# A fitted model's guesses for real and hypothetical materials

crystal; symmetry; theory; Young's modulus E [GPa]
CdPdNi2Te4; I-42m; ML-r2SCAN meta-GGA; 39.9
CoAg2; P63mc; ML-r2SCAN meta-GGA; 105